crystal; symmetry; system; method; remark; result
HfO2 with a crystalline HfIrC2 metal gate, with 7 interfacial O atoms per nm²; -; -; ML-r2SCAN; a learned potential made the glass; unrelaxed work of separation 2.89 J/m²
VPd3 deposited on Si(110); -; -; ML-r²SCAN with HSE06 band edges; this method failed a lab check; electron barrier 0.63 eV
PdS; No. 84; P substitutional on S; ML-r²SCAN with HSE06 band edges; further charges may be stable; transition level above valence band (+1/0) 0.59 eV
Zr7As2P2; No. 44; -; ML-r2SCAN; -; predicted band gap 0.00 eV
amorphous Sb25Si12Te32S31; -; -; ML-r²SCAN+D3; a learned potential made the glass; predicted gap without tail states 1.49 eV
amorphous In28Bi19Sb53 (at.%); -; -; ML-r2SCAN; a learned potential made the glass; static dielectric constant 33.9
GaN/In0.25Al0.125Ga0.625N heterostructure, pseudomorphic on AlN(0001); -; -; ML-HSE06 + SOC; this method failed a lab check; electron barrier from the first layer into the second -0.59 eV
CuNi2P2; No. 139; -; ML-r2SCAN; -; plasma frequency 5.27 eV